Approximate values from a learned model for real and hypothetical materials (not calculations):

Sc5Pt6In (space group Immm) by ML-r2SCAN -> wavelength (dip in reflectance) 419 nm
Sn6PTe3S2 (space group C2/m) by ML-r2SCAN+rVV10 -> reflectance (450 nm) 66.7 %
LaMgZr5AlGa5 (space group I4/mcm) by ML-r2SCAN -> wavelength (dip in reflectance) 551 nm
Mo2TiLi5 (space group P1) by ML-r2SCAN -> interband ε2 (0.5 eV) 54